Predictions of a model fitted to DFT for possibly hypothetical materials:

With ML-DFT-r2SCAN, we obtain for a neutral Sr vacancy (VSr) in Sr2InN (space group Cmcm) (μ_Sr at the Sr-rich limit) an E_f of 3.1 eV. Calculations on Cu (111) deposited on LaOBr (001) with ML-r2SCAN+rVV10 with HSE06 band edges yield an n-type Schottky barrier of 1.5 eV. Calculations on ML phosphorene/Al (100) with ML-r2SCAN+rVV10 with HSE06 band edges (remark: this method failed a lab check) yield an n-type Schottky barrier of 0.5 eV. Calculations on potassium selenate (K2SeO4) (space group Fddd) (temperature: 300 K) with ML-DFT-r2SCAN yield a lattice thermal conductivity κ_l in the absence of isotopic disorder of 1.1 W m⁻¹ K⁻¹. Calculations on CuPd (110) deposited on V2C (110) with ML-r2SCAN+rVV10 (remark: this method failed a lab check) yield an ideal work of separation (W_sep) of 3.9 J/m^2. With ML-DFT-PBEsol, we obtain for YV5Co3 (space group P-3m1) a modulus of rigidity of 61 GPa. Calculations on BaZnCrF7 (space group P2_1/c) with ML-r2SCAN+U yield a modulus of rigidity of 30 GPa. With ML-r2SCAN+rVV10 with HSE06 band edges, we obtain for the P-3m1 Pr2O3 (0001)/Fm-3m CaSe (100) interface (remark: 4f levels left out) a valence band offset (Pr2O3 relative to CaSe) of -1.7 eV. Calculations on a Te atom occupying a Br lattice site (TeBr) in ordered MgBr0.5Cl1.5 (space group R-3m) with ML-r2SCAN+rVV10 with HSE06 band edges (remark: further charges may be stable) yield a donor level (1+/0) above E_v of 1.6 eV. Calculations on La2CoSbO6 (space group P2_1/c) with ML-PBEsol+U yield an ε_s of 25. With ML-DFT-r2SCAN, we obtain for the (101) Ta3Al3Cu9Ni8N surface (space group P4/nmm) a surface formation energy of 2.2 J/m^2. Calculations on PdTlPb (space group Fmmm) with ML-DFT-r2SCAN yield an estimated VBM–CBM gap of 0.0 eV. With ML-DFT-r2SCAN, we obtain for La2Pd3Ga9 (space group C2/c) a bare plasma frequency ω_pl of 2.9 eV. With ML-DFT-r2SCAN, we obtain for Y2IrSi (space group Amm2) a bulk modulus K of 99 GPa. Calculations on C4H8CoO7 (space group P-1) with ML-r2SCAN+U+rVV10 yield a ΔE_f of -0.9 eV per atom. Calculations on the In0.25Al0.375Ga0.375As/In0.3125Ga0.6875As heterojunction on a (110) In0.277Al0.723As substrate with ML-HSE06+SOC (remark: this method failed a lab check) yield a conduction band offset (In0.3125Ga0.6875As relative to In0.25Al0.375Ga0.375As) of -0.4 eV. With ML-DFT-r2SCAN, we obtain for Sc2VRh5Be2 (space group P4/mbm) a bulk modulus K of 188 GPa. Calculations on Rb3OI (space group Pm-3m) (temperature: 300 K) with ML-r2SCAN+rVV10 yield a lattice thermal conductivity κ_l in the absence of isotopic disorder of 0.8 W m⁻¹ K⁻¹. With ML-DFT-r2SCAN, we obtain for HfMo on amorphous Al2O3, with 2 interfacial O atoms per nm² (remark: a learned potential made the glass; this method failed a lab check) an EWF of 3.8 eV. Calculations on Y7ScZr8N16 (space group P-1) with ML-DFT-r2SCAN yield a ΔE_f of -2.0 eV per atom. With ML-DFT-r2SCAN, we obtain for Li2AgCu (space group R-3m) a modulus of rigidity of 18 GPa. With ML-DFT-r2SCAN, we obtain for KSrBiTeO6 (space group R3) a clamped-ion permittivity ε_∞ computed with the r2SCAN functional of 4.5. With ML-DFT-r2SCAN, we obtain for the (201) Sr2CuZn2 surface (space group C2/m) a surface formation energy of 0.6 J/m^2. Calculations on amorphous Lu38In27La21Al14 oxide with ML-r2SCAN with HSE06's shift (remark: a learned potential made the glass; this method failed a lab check) yield an estimated E_Tauc of 4.0 eV. Calculations on Zn3NiTi2O9 (space group P3c1) with ML-r2SCANh yield a ΔE_f of -2.1 eV per atom. Calculations on glassy Ge0.32Te0.55Se0.13 with ML-r2SCAN+rVV10 (remark: a learned potential made the glass) yield a ΔE_form of 0.0 eV per atom. With ML-DFT-r2SCAN, we obtain for Bi7GeO4 (space group R3m) an electrical resistivity at 300 K of 102 micro-ohm cm. Calculations on Cd(HF2)2 (space group Fddd) with ML-DFT-r2SCAN yield a modulus of rigidity of 22 GPa. With ML-r2SCAN+rVV10, we obtain for ML HfS2/Fe (110) a W_ad (unrelaxed) of 1.6 J/m^2. With ML-r2SCAN+rVV10 with HSE06 band edges, we obtain for the P-3m1 CaMg2Bi2 (0001)/R-3c Al2O3 (01-12) interface a valence band offset (CaMg2Bi2 relative to Al2O3) of 5.2 eV. With ML-r2SCAN+rVV10, we obtain for P6_3/mmc Zr3Al3C5 (0001)/P-3m1 ZrTe2 (0001) (remark: this method failed a lab check) a separation work of 1.3 J/m^2. Calculations on NdAl2Fe2Pt10 (space group Cm) with ML-DFT-r2SCAN yield a modulus of rigidity of 64 GPa.